Estimates from a network trained on simulations for real and hypothetical materials (not simulated directly).

triclinic Ca2 Mg2 P4 Si1 (space group P-1, No. 2), Si antisite on the Ca site / ML-DD-RSH-CAM (remark: further charges may be stable) / trap level E$_{t}$ − E$_{v}$ (+/0): 1.1 eV
GaAlF6 (space group R-3), Ti on Al's site / ML-HSE06 (remark: further charges may be stable) / trap level E$_{t}$ − E$_{v}$ (+/0): 5.4 eV
Cu2FeGaO4 (space group P2/m), Fe vacancy / ML-r²SCAN with HSE06 band edges (remark: further charges may be stable) / trap level E$_{t}$ − E$_{v}$ (+/0): 0.4 eV
orthorhombic Cu1 K1 S2 (space group Cmcm, No. 63), interstitial S / ML-HSE06 (remark: further charges may be stable) / trap level E$_{t}$ − E$_{v}$ (+/0): 0.3 eV
orthorhombic N4 W1 Zn3 (space group Pmn2$_{1}$, No. 31), N vacancy / ML-DD-RSH-CAM (remark: further charges may be stable) / trap level E$_{t}$ − E$_{v}$ (+/0): 2.8 eV
monoclinic O4 Rb2 W1 (space group C2/m, No. 12), Co at the W position / ML-r²SCAN with HSE06 band edges (remark: further charges may be stable) / trap level E$_{t}$ − E$_{v}$ (+/0): 1.3 eV
monoclinic C3 N6 Y2 (space group C2/m, No. 12), Zr at the Y position / ML-r²SCAN with HSE06 band edges (remark: further charges may be stable) / trap level E$_{t}$ − E$_{v}$ (+/0): 2.8 eV
tetragonal Hg1 Li1 O4 P1 (space group P-42$_{1}$m, No. 113), H at the O position / ML-r²SCAN with HSE06 band edges (remark: further charges may be stable) / trap level E$_{t}$ − E$_{v}$ (+/0): 2.8 eV
monoclinic La1 Nb1 O4 (space group P2$_{1}$/c, No. 14), W at the Nb position / ML-DD-RSH-CAM (remark: further charges may be stable) / trap level E$_{t}$ − E$_{v}$ (+/0): 4.5 eV
InAlSb2 (space group P-4m2), C on Al's site / ML-DD-RSH-CAM (remark: further charges may be stable) / trap level E$_{t}$ − E$_{v}$ (+/0): 0.5 eV
monoclinic Mg2 P1 Sb3 Si2 (space group C2, No. 5), P vacancy / ML-HSE06 (remark: further charges may be stable) / trap level E$_{t}$ − E$_{v}$ (+/0): 0.6 eV
TiP2O7 (space group C2/c), interstitial O / ML-HSE06 (remark: further charges may be stable) / trap level E$_{t}$ − E$_{v}$ (+/0): 1.9 eV